Crystal  Space group  Functional  Imaginary permittivity ε″ at 633 nm
Li₂YAlPt₃  Pnma, orthorhombic  ML-r2SCAN  17.3
GdCu₃  R-3m, rhombohedral  ML-r2SCAN  14.0
Ba₃In₆Si₃AsPt₂  I4mm, tetragonal  ML-r2SCAN  20.5
RhPd₈Ag₂  I-43m, cubic  ML-r2SCAN  19.3
CaScCu₂Ge₂  Cmmm, orthorhombic  ML-r2SCAN  17.1
La₂Pd₃CuSn₂  P3m1, trigonal  ML-r2SCAN  9.2
Ca₂MgRh₂  P4/mbm, tetragonal  ML-r2SCAN  17.1
Ca₂PtGa  P4/mmm, tetragonal  ML-r2SCAN  8.0
Sc₃ON  Imma, orthorhombic  ML-r2SCAN  9.8
AgNiSn  P6₃/mmc, hexagonal  ML-r2SCAN  15.8
Sc₂CuN  Cmcm, orthorhombic  ML-r2SCAN  11.6
HfZn₆Cu₂Pt  C2, monoclinic  ML-r2SCAN  22.3
SrIr6SnAs3  Pm  ML-r2SCAN  21.1
Y₇AuS₅  P3, trigonal  ML-r2SCAN  9.1
palladium diselenide  P-3m1, trigonal  ML-r2SCAN+rVV10  28.3
Hf₄LiCu  P2/m, monoclinic  ML-r2SCAN  21.2
Pd2NbSb  I4/mmm  ML-r2SCAN  23.5
WIr₆Pt₂  C2/m, monoclinic  ML-r2SCAN  38.7
ZrGa₂Cu₃Ag₂Sb₅  P6₃mc, hexagonal  ML-r2SCAN  29.1
Ba₂Pt₇Zn₁₂  P-6, hexagonal  ML-r2SCAN  17.5
Ca4Pd2Mg3  C2/m  ML-r2SCAN  6.3
Ga₁₅P₂  P6₃/m, hexagonal  ML-r2SCAN  32.1
Ba₂Pt₂Zn₃  C2/m, monoclinic  ML-r2SCAN  12.9
Th₆Mg₂₃S  Fm-3m, cubic  ML-r2SCAN  22.1